Machine-learning estimates for possibly hypothetical materials (not first-principles results).

rhombohedral Sn₇GeSe₁₆ (No. 166) was studied in ML-r2SCAN shifted to the HSE06 gap, where its ordinary refractive index at 589 nm equals 3.6.